Machine-learning estimates, not calculations

bixbyite In2O3 (Ia-3), K on In's site next to P on O's site by estimated HSE06 -> association energy for K$_\text{In}$′′ + P$_\text{O}^{•••••}$ -> (K$_\text{In}$–P$_\text{O}$)$^{•••}$ (positive if bound) 4.03 eV
zinc-blende InP (F-43m), As on In's site next to a vacancy of P by estimated HSE06 -> association energy for As$_\text{In}^{•}$ + V$_\text{P}^{•}$ -> (As$_\text{In}$–V$_\text{P}$)$^{••}$ (positive if bound) 0.69 eV